| crystal | space group | system | method | remark | result |
|---|---|---|---|---|---|
| intermetallic TbPdZn | P-62m, #189 | - | ML-r²SCAN | - | absorption of a small sphere in water (400 to 700 nm) 22.5 μm²/μm³ |
| Sr18Mg2Ge2Sb9N7 | R-3 | - | ML-r2SCAN+rVV10 | - | Debye temperature 281 K |
| Cs2YbMnBr6 | Pc | - | ML-r2SCAN+SOC | - | conduction spin splitting 0.1 meV |
| CCaN2 | R-3m, #166 | Ca-site Mn | ML-HSE | further charges may be stable | transition level below conduction band (+1/0) 3.93 eV |
| orthorhombic AsCa3N | - | N-site B | ML-r2SCAN+rVV10, against HSE06's band edges | - | defect's deepest level, from the nearer band edge 0.67 eV |
| B8In5Mg2S5 | F-43m, #216 | - | ML-r²SCAN | - | plasmonic quality −ε1/ε2 at 633 nm 0.01 |
| intermetallic FeSnIn | P-62m, #189 | - | ML-r²SCAN | - | reflectance (450 nm) 63.6 % |
| calcium manganese arsenide (Ca3MnAs3) | C2/m, #12 | - | ML-r²SCAN | - | magnetisation 0.023 T |